These calculated values have been blurred a little, so none is exact

## rutile GeO2 (space group P42/mnm), (F_O + V_O) complex
approximate DFT-HSE06 results
remark: at or just beyond a band edge in HSE06
transition level below conduction band (0/-1): -0.59 eV

## tetragonal HfSiO4 (space group I41/amd), (Al_Si + Si_Hf) complex
approximate DFT-HSE06 results
remark: Al_Si–Si_Hf(+1) can rearrange into a lower defect; Al_Si–Si_Hf can rearrange into a lower defect; the host may rearrange around Al_Si–Si_Hf(+1); the host may rearrange around Al_Si–Si_Hf(+2)
transition level below conduction band (+2/+1): 6.8 eV

## monoclinic HfO2 (space group P21/c), Ta_Hf center
approximate DFT-HSE06 results
transition level below conduction band (0/-1): 0.13 eV

## MgO, (N_O + V_O) complex
approximate DFT-HSE06 results
transition level below conduction band (+2/+1): 5.27 eV

## Si, (S_Si + Ni_i) complex
approximate DFT-HSE06 results
transition level below conduction band (+1/0): 0.38 eV